tetragonal Zr2Si2NO (P4bm) by ML-r2SCAN meta-GGA → ΔH_f -1.60 eV per atom
tetragonal HfZrSb (P4/nmm) by ML-r2SCAN, from the Fermi surface → average unscreened plasma frequency 3.74 eV
monoclinic Rb2SrH8O2 (C2/c) by ML-r2SCAN meta-GGA → average electron effective mass 0.92 m0
ScNiSi/3C-SiC(001) Schottky junction by ML-r2SCAN with HSE06 band edges (remark: this method failed a lab check) → Φ_Bn 0.38 eV
P6_3mc indium nitride (10-10)/I4/mmm bismuth oxyselenide (101) by ML-r2SCAN+rVV10 (remark: this method failed a lab check) → work of separation W_sep 1.15 J/m2
Fd-3m ZrMo2(110)/Pnma tin selenide (100) by ML-r2SCAN+rVV10 (remark: this method failed a lab check) → work of separation W_sep 2.70 J/m2
rhombohedral ZnPdF6 (R-3), O dopant on a F site by ML-r2SCAN with HSE06 band edges (remark: further charges may be stable) → E(+1/0) - E_VBM 0.88 eV
amorphous La52Te48 oxide by an ML model of a learned potential → mass density 5.31 g/cm3
silver(111) coating on bismuth oxide (010) by ML-r2SCAN+rVV10 with HSE06 band edges → Φ_Bn 1.29 eV
monoclinic Ni3CuCo2Zn (C2/m) by ML-r2SCAN meta-GGA → predicted band gap E_g 0.00 eV
orthorhombic Sc3ZnB3Ir7Pd6 (Pnma) by ML-r2SCAN meta-GGA → electron-phonon resistivity at 300 K 41.7 micro-ohm cm
RbLaTeS (R3m) by ML-r2SCAN+rVV10 → average electron effective mass 0.66 m0
LaScO3/LaSc0.5Y0.5O3 on Sr0.5Pb0.5HfO3(001) by an ML model of a dielectric-dependent hybrid + spin-orbit coupling (remark: this method failed a lab check) → VBO (first layer − the second layer) 0.02 eV
orthorhombic YPdMg (Imm2) by ML-r2SCAN meta-GGA → G-modulus 22.0 GPa
monoclinic Cs2InBTe5 (Cc) by ML-r2SCAN and r2SCAN+rVV10 → static dielectric constant 9.9
indium arsenide covered by a-Si0.9Sc0.1O1.95 by ML-r2SCAN with hybrid band edges (remark: a learned potential made the glass; this method failed a lab check) → CBO (insulator − the semiconductor) 5.11 eV